Estimates for ideal, clean interfaces

At the ML-predicted r2SCAN+rVV10 level, tetragonal BaO2(110) on hexagonal CdSe(10-10) shows a work of separation of 0.47 J/m².
At the ML-predicted r2SCAN+rVV10 level, P63/mmc Ta3AlC2(0001) on Fm-3m PtSn2(110) shows a work of separation of 3.1 J/m².